Properties predicted by machine learning for real and hypothetical materials:

Compound; Symmetry; Method; Estimated optical absorption onset relative to E_g [eV]
Ba8Hf3O24Sb4; I4/mmm; ML-r²SCAN shifted to the HSE06 gap; 0.474
rubidium manganese iodide (RbMn2I5); P21/c; ML-r²SCAN+rVV10 shifted to the HSE06 gap; 0.153
Cl4F2Fr2I; C2/m; ML-r²SCAN+rVV10 shifted to the HSE06 gap; 0.195
Sr3Cu2Sc2O5S2; I4/mmm; ML-r²SCAN shifted to the HSE06 gap; 0.082